- InAlN (37.5% In)/AlGaN (81.25% Al) heterostructure, coherently strained to (0001)-oriented GaN: ML-HSE06 + spin-orbit coupling (remark: this method failed a lab check) CBO (second layer − the first layer) 1.44 eV
- CdMgS (18.75% Cd)/Al₀.₆₈₇₅Ga₀.₃₁₂₅As₀.₈₇₅P₀.₁₂₅ heterostructure, coherently strained to (110)-oriented GaAs₀.₆₂₅Sb₀.₃₇₅: ML-HSE06 + spin-orbit coupling (remark: this method failed a lab check) CBO (second layer − the first layer) 0.12 eV
- In₀.₅Al₀.₀₆₂₅Ga₀.₄₃₇₅As/GaP heterostructure, coherently strained to (001)-oriented InP: ML-HSE06 + spin-orbit coupling (remark: this method failed a lab check) CBO (second layer − the first layer) 0.27 eV
- AlAsSb (87.5% Sb)/InAsSb (12.5% Sb) heterostructure, coherently strained to (110)-oriented GaP₀.₂₅Sb₀.₇₅: ML-HSE06 + spin-orbit coupling (remark: this method failed a lab check) CBO (second layer − the first layer) -0.95 eV
- In0.125Al0.625Ga0.25N/In0.125Ga0.875N on In0.25Ga0.75N(0001): ML-HSE06 + spin-orbit coupling (remark: this method failed a lab check) CBO (second layer − the first layer) -0.63 eV
- AlSb/InP heterostructure, coherently strained to (001)-oriented In₀.₈₇₅Al₀.₁₂₅As: ML-HSE06 + spin-orbit coupling (remark: this method failed a lab check) CBO (second layer − the first layer) -0.85 eV
- InGaAs (62.5% In)/In₀.₆₂₅Ga₀.₃₇₅As₀.₆₂₅P₀.₃₇₅ heterostructure, coherently strained to (110)-oriented InP: ML-HSE06 + spin-orbit coupling (remark: this method failed a lab check) CBO (second layer − the first layer) 0.13 eV
- GaSb/Zn₀.₄₃₇₅Cd₀.₅₆₂₅Se₀.₁₈₇₅Te₀.₈₁₂₅ heterostructure, coherently strained to (001)-oriented InSb: ML-HSE06 + spin-orbit coupling (remark: this method failed a lab check) CBO (second layer − the first layer) 0.38 eV
- InGaP (25% In)/GaAsP (68.75% P) heterostructure, coherently strained to (001)-oriented AlAs: ML-HSE06 + spin-orbit coupling (remark: this method failed a lab check) CBO (second layer − the first layer) -0.06 eV
- In₀.₅Al₀.₀₆₂₅Ga₀.₄₃₇₅As/GaSb heterostructure, coherently strained to (001)-oriented AlSb: ML-HSE06 + spin-orbit coupling (remark: this method failed a lab check) CBO (second layer − the first layer) 0.72 eV
- Si₀.₉₀₆₂₅Ge₀.₀₆₂₅Sn₀.₀₃₁₂₅/SiGe (50% Ge) heterostructure, coherently strained to (001)-oriented Si₀.₅Ge₀.₅: ML-HSE06 + spin-orbit coupling (remark: this method failed a lab check) CBO (second layer − the first layer) 0.33 eV
- InGaP (25% In)/InAlAs (12.5% In) heterostructure, coherently strained to (110)-oriented Si₀.₇₅Ge₀.₂₅: ML-HSE06 + spin-orbit coupling (remark: this method failed a lab check) CBO (second layer − the first layer) -0.36 eV
- InGaP (56.25% In)/AlGaAs (18.75% Al) heterostructure, coherently strained to (001)-oriented GaAs: ML-HSE06 + spin-orbit coupling (remark: this method failed a lab check) CBO (second layer − the first layer) 0.02 eV
- InGaP (37.5% In)/InAlP (81.25% In) heterostructure, coherently strained to (001)-oriented In₀.₄₃₇₅Ga₀.₅₆₂₅P: ML-HSE06 + spin-orbit coupling (remark: this method failed a lab check) CBO (second layer − the first layer) -0.11 eV
- In0.1875Al0.125Ga0.6875As0.5P0.5/In0.6875Al0.3125As0.0625P0.9375 on GaAs(001): ML-HSE06 + spin-orbit coupling (remark: this method failed a lab check) CBO (second layer − the first layer) 0.04 eV
- Zn0.1875Cd0.8125Se/GaP0.0625Sb0.9375 on InP(001): ML-HSE06 + spin-orbit coupling (remark: this method failed a lab check) CBO (second layer − the first layer) 0.80 eV
- GaAsP (75% P)/In₀.₀₆₂₅Al₀.₅Ga₀.₄₃₇₅As₀.₃₇₅Sb₀.₆₂₅ heterostructure, coherently strained to (001)-oriented GaAs: ML-HSE06 + spin-orbit coupling (remark: this method failed a lab check) CBO (second layer − the first layer) 0.05 eV
- InAs/ZnSTe (87.5% Te) heterostructure, coherently strained to (001)-oriented InP: ML-HSE06 + spin-orbit coupling (remark: this method failed a lab check) CBO (second layer − the first layer) 1.38 eV
- AlAs/GaAsP (50% P) heterostructure, coherently strained to (110)-oriented ZnS₀.₅Se₀.₅: ML-HSE06 + spin-orbit coupling (remark: this method failed a lab check) CBO (second layer − the first layer) 0.51 eV
- CdSSe (62.5% Se)/AlAsSb (81.25% Sb) heterostructure, coherently strained to (001)-oriented In₀.₈₇₅Al₀.₁₂₅As: ML-HSE06 + spin-orbit coupling (remark: this method failed a lab check) CBO (second layer − the first layer) 1.17 eV
- InP0.9375Sb0.0625/Al0.3125Ga0.6875P0.625Sb0.375 on InP(110): ML-HSE06 + spin-orbit coupling (remark: this method failed a lab check) CBO (second layer − the first layer) 0.40 eV
- InGaAs (87.5% In)/In₀.₃₁₂₅Al₀.₃₇₅Ga₀.₃₁₂₅As heterostructure, coherently strained to (001)-oriented InP: ML-HSE06 + spin-orbit coupling (remark: this method failed a lab check) CBO (second layer − the first layer) 0.57 eV
- InP/Al0.5Ga0.5As on In0.5Ga0.5P(001): ML-HSE06 + spin-orbit coupling (remark: this method failed a lab check) CBO (second layer − the first layer) 0.54 eV
- InAs/In0.1875Al0.8125As0.9375Sb0.0625 on In0.5Ga0.5As(001): ML-HSE06 + spin-orbit coupling (remark: this method failed a lab check) CBO (second layer − the first layer) 0.99 eV
- InAs0.3125P0.6875/Al0.5Ga0.5As0.625Sb0.375 on GaAs0.625Sb0.375(110): ML-HSE06 + spin-orbit coupling (remark: this method failed a lab check) CBO (second layer − the first layer) 0.68 eV
- GaAsSb (6.25% Sb)/InAlAs (37.5% In) heterostructure, coherently strained to (001)-oriented InP: ML-HSE06 + spin-orbit coupling (remark: this method failed a lab check) CBO (second layer − the first layer) 0.51 eV
- ZnMgTe (75% Zn)/Hg₀.₀₆₂₅Cd₀.₉₃₇₅S₀.₂₅Se₀.₇₅ heterostructure, coherently strained to (001)-oriented InP: ML-HSE06 + spin-orbit coupling (remark: this method failed a lab check) CBO (second layer − the first layer) -1.56 eV
- Hg₀.₃₇₅Cd₀.₁₂₅Mg₀.₅Te/CdSeTe (87.5% Te) heterostructure, coherently strained to (110)-oriented CdTe: ML-HSE06 + spin-orbit coupling (remark: this method failed a lab check) CBO (second layer − the first layer) -0.10 eV
- In₀.₁₂₅Ga₀.₈₇₅As₀.₂₅Sb₀.₇₅/AlPSb (68.75% Sb) heterostructure, coherently strained to (110)-oriented InAs: ML-HSE06 + spin-orbit coupling (remark: this method failed a lab check) CBO (second layer − the first layer) 0.51 eV
- CdSe/Cd₀.₂₅Mg₀.₇₅Se₀.₆₂₅Te₀.₃₇₅ heterostructure, coherently strained to (001)-oriented MgS: ML-HSE06 + spin-orbit coupling (remark: this method failed a lab check) CBO (second layer − the first layer) 0.94 eV
- SiGe (62.5% Ge)/SiGe (50% Ge) heterostructure, coherently strained to (001)-oriented Si₀.₂₅Ge₀.₇₅: ML-HSE06 + spin-orbit coupling (remark: this method failed a lab check) CBO (second layer − the first layer) -0.13 eV
- In₀.₁₈₇₅Al₀.₀₆₂₅Ga₀.₇₅As/In₀.₃₇₅Ga₀.₆₂₅As₀.₄₃₇₅P₀.₅₆₂₅ heterostructure, coherently strained to (110)-oriented In₀.₅₆₂₅Ga₀.₄₃₇₅P: ML-HSE06 + spin-orbit coupling (remark: this method failed a lab check) CBO (second layer − the first layer) 0.09 eV